Machine-learning estimates, not calculations

estimated r²SCAN+rVV10 predicts that a cubic RhSi(111)/hexagonal C(0001) junction has an ideal work of separation of 0.6 J/m^2. estimated r²SCAN+rVV10 gives a tetragonal Mn₂Au(001)/cubic ZrRh₃(110) junction an ideal work of separation of 4.3 J/m^2. estimated r²SCAN+rVV10 predicts that a hexagonal WS₂(0001)/cubic GaAs(111)B junction has an ideal work of separation of 0.3 J/m^2. estimated r²SCAN+rVV10 gives a TaN(101̄0) [P6̄m2]/cubic YNi₂(100) junction an ideal work of separation of 2.8 J/m^2. estimated r²SCAN+rVV10 gives P-6m2 WC(10-10) on Pna21 BiInO3(010) (remark: this method failed a lab check: work of separation) an ideal work of separation of 1.7 J/m^2. estimated r²SCAN+rVV10 gives a cubic Cs₂TeCl₆(111)/cubic CaF₂(111) junction an ideal work of separation of 0.3 J/m^2. estimated r²SCAN+rVV10 gives Fm-3m Ni(111) on Cmc21 Ag5SbS4(110) (remark: this method failed a lab check: work of separation) an ideal work of separation of 2.1 J/m^2. estimated r²SCAN+rVV10 predicts that a cubic GdSb(100)/cubic TiC(100) junction has an ideal work of separation of 1.9 J/m^2.